ML estimates for known or invented materials (not first-principles results)

1. PdBi₂/SiGe(100): ML-r²SCAN interface energy 0.6 J/m²